- MgHf3N4 (Pm-3m): ML-r²SCAN+rVV10 predicted band gap 0.0 eV
- V3Si8Se2S6 (P-62c, No. 190): ML-r²SCAN+rVV10 predicted band gap 0.0 eV